# Predictions of a model fitted to DFT for possibly hypothetical materials

When monolayer ZrNCl on a NiTe$_2$ electrode is calculated with ML-r2SCAN+rVV10 with HSE06 band edges (remark: this method failed a lab check), the electron barrier is 0.25 eV.
We ran ML-r2SCAN+rVV10 with HSE06 band edges on monolayer ZrS$_3$ on an Au (100) electrode (remark: this method failed a lab check) and found that its electron barrier is 0.17 eV.
We ran ML-r2SCAN+rVV10 with HSE06 band edges on monolayer PdSe2 on Rh(111) (remark: this method failed a lab check) and found that its electron barrier is 1.02 eV.
When monolayer arsenene on a NiSi$_2$ (110) electrode is calculated with ML-r2SCAN+rVV10 with HSE06 band edges (remark: this method failed a lab check), the electron barrier is 0.68 eV.
We ran ML-r2SCAN+rVV10 with HSE06 band edges on monolayer WS$_2$ on a Rh (111) electrode (remark: this method failed a lab check) and found that its electron barrier is 0.94 eV.
We ran ML-r2SCAN+rVV10 with HSE06 band edges on monolayer Bi2Se3 on Cu(100) (remark: this method failed a lab check) and found that its electron barrier is -0.80 eV.
When monolayer SnS on a Ti$_3$C$_2$Cl$_2$ electrode is calculated with ML-r2SCAN+rVV10 with HSE06 band edges (remark: this method failed a lab check), the electron barrier is 1.63 eV.
We ran ML-r2SCAN+rVV10 with HSE06 band edges on monolayer antimonene on a Cu$_3$Au (111) electrode (remark: this method failed a lab check) and found that its electron barrier is 0.71 eV.
When monolayer WSe2 on VTe2 is calculated with ML-r2SCAN+rVV10 with HSE06 band edges (remark: this method failed a lab check), the electron barrier is 1.30 eV.
When monolayer WSi2N4 on VSe2 is calculated with ML-r2SCAN+rVV10 with HSE06 band edges (remark: this method failed a lab check), the electron barrier is 2.17 eV.
We ran ML-r2SCAN+rVV10 with HSE06 band edges on monolayer BiOCl on a W (100) electrode (remark: this method failed a lab check) and found that its electron barrier is -0.59 eV.
We ran ML-r2SCAN+rVV10 with HSE06 band edges on monolayer Bi$_2$Te$_3$ on a Ru (0001) electrode (remark: this method failed a lab check) and found that its electron barrier is -0.72 eV.
When monolayer MoSi$_2$N$_4$ on a Tl (10$\bar{1}$0) electrode is calculated with ML-r2SCAN+rVV10 with HSE06 band edges (remark: this method failed a lab check), the electron barrier is 0.08 eV.
When monolayer SnS on an In (001) electrode is calculated with ML-r2SCAN+rVV10 with HSE06 band edges (remark: this method failed a lab check), the electron barrier is 0.81 eV.
When monolayer ZrSe$_2$ on an Os (0001) electrode is calculated with ML-r2SCAN+rVV10 with HSE06 band edges (remark: this method failed a lab check), the electron barrier is 0.39 eV.
When monolayer ZrS$_2$ on a PtTe electrode is calculated with ML-r2SCAN+rVV10 with HSE06 band edges (remark: this method failed a lab check), the electron barrier is 0.29 eV.
When monolayer arsenene on a Tl (10$\bar{1}$0) electrode is calculated with ML-r2SCAN+rVV10 with HSE06 band edges (remark: this method failed a lab check), the electron barrier is 0.52 eV.
When monolayer MoSe$_2$ on a Ni (111) electrode is calculated with ML-r2SCAN+rVV10 with HSE06 band edges (remark: this method failed a lab check), the electron barrier is 0.82 eV.
When monolayer MoSe$_2$ on a Bi (0001) electrode is calculated with ML-r2SCAN+rVV10 with HSE06 band edges (remark: this method failed a lab check), the electron barrier is 0.30 eV.
When monolayer PtS2 on ZrSiSe is calculated with ML-r2SCAN+rVV10 with HSE06 band edges (remark: this method failed a lab check), the electron barrier is 0.79 eV.
When monolayer Bi$_2$Se$_3$ on a MoSi$_2$ (110) electrode is calculated with ML-r2SCAN+rVV10 with HSE06 band edges (remark: this method failed a lab check), the electron barrier is -0.78 eV.
We ran ML-r2SCAN+rVV10 with HSE06 band edges on monolayer PtS2 on Cu(111) (remark: this method failed a lab check) and found that its electron barrier is 1.02 eV.
We ran ML-r2SCAN+rVV10 with HSE06 band edges on monolayer GaTe on a NbS$_2$ electrode (remark: this method failed a lab check) and found that its electron barrier is 1.80 eV.
When monolayer BiOBr on Ti2CCl2 is calculated with ML-r2SCAN+rVV10 with HSE06 band edges (remark: this method failed a lab check), the electron barrier is -0.09 eV.